According to ML-r2SCAN, In2PdSb2 in Pnnm, no. 58 has a plasma frequency ω_p of 4.2 eV.
According to ML-r2SCAN, without spin-orbit coupling, over all directions, ordered Mg0.8Cd0.2S in I-4, no. 82 has a CBM effective mass of 0.3 mₑ.